Within ML-HSE06 with spin–orbit coupling, the GaP0.125As0.875/GaP0.5As0.5 heterojunction (substrate: Al0.875Ga0.125As(001)) (remark: this method failed a lab check) is found to have a valence band lineup (first layer measured from the second layer) of 0.10 eV. Within ML-r2SCAN with hybrid band edges, a Si channel with an amorphous Zr0.7In0.3O1.13N0.48 dielectric (remark: a learned potential made the glass; this method failed a lab check) is found to have a conduction band lineup (insulator measured from the semiconductor) of 0.26 eV.